Rough figures, taken from calculations and perturbed at random.

Checked the approximate r2SCAN (VASP, relaxed) electron barrier height shift for the boron impurity replacing the silicon atom at site 4 (surrounded by 2 Ti and 3 Si) in atomic plane 2 of sample 13 of an amorphous Ti0.50(Si,Ge)0.50 contact to Si0.5Ge0.5 and got about 0.03 eV.
Modelling a-Ti0.50(Si,Ge)0.50/Si0.5Ge0.5 interface model 2 with Sb_Ge in plane 5 (site 3, first shell of 2 Ge and 2 Si) with approximate r2SCAN (VASP, relaxed, spin orbit: False), one finds that the electron barrier height shift is -0.62 eV.
The approximate r2SCAN (Ansatz, on VASP's structure) prediction for the electron barrier height shift of C for Ge in the film (site 24, with 7 Ti as neighbours) at a contact of amorphous Ti0.50(Si,Ge)0.50 on Si0.5Ge0.5, wide sample 6 is 0.0 eV.
Approximate HSE06+SOC electron barrier height shift for wide sample 3 of the a-Ti0.50(Si,Ge)0.50/Si0.5Ge0.5 contact stack with S in place of Si in the film (site 7, coordination shell of 7 Ti, 2 Ge and 1 Si): 0.08 eV.
With approximate HSE06+SOC, the electron barrier height shift for B-doped a-Ti0.50Si0.50/Si contact sample 7 (dopant on Si site 4, layer 2, coordination: 1 Ti + 4 Si) is 0.29 eV.
The approximate HSE06+SOC result for the electron barrier height shift of S substituting for Si in atomic plane 3 of the interface between amorphous Ti0.33(Si,Ge)0.67 and Si0.5Ge0.5 (site 1, coordinated by 3 Ge and 1 Si, sample 4) is -0.63 eV.
